# Estimates from a network trained on simulations for possibly hypothetical materials (not calculations)

ML-r2SCAN+rVV10 gives Ba$_{2}$BeZrTe$_{5}$ (R$\bar{3}$) an effective mass of electrons of 0.62 mₑ.

ML-DFT-HSE06 predicts that Si$_{\mathrm{V}}$ in K$_{4}$V$_{2}$O$_{5}$S$_{2}$ (C2/m) (remark: further charges may be stable) has an ε(0/+) − E$_{v}$ of 0.46 eV.

ML-r2SCAN+rVV10 with HSE06 band edges gives the Au (111)/monolayer HfSe$_{2}$ contact (remark: this method failed a lab check) a Schottky barrier Φ$_{n}$ of 0.25 eV.

ML-DFT-r2SCAN gives a film of largely disordered Pb$_{3}$Ru on amorphous Al$_{2}$O$_{3}$ (remark: a learned potential made the glass) a rigid work of separation of 0.30 J m⁻².

ML-DFT-r2SCAN gives the (100) face of tetragonal Re3TcGa2Al2Si4 (P4mm) a surface formation energy of 2.44 J m⁻².

ML-DFT-r2SCAN predicts that Pa2PbC (P63/mmc) has a bulk modulus B of 103 GPa.

ML-DFT-r2SCAN predicts that the AcRh$_{2}$Sn$_{2}$ (001) surface (P2$_{1}$/c) has a workfunction of 3.69 eV.

ML-r2SCAN+rVV10 predicts that LaNd3Bi4I8O8 (P4mm) has a bulk modulus B of 37.2 GPa.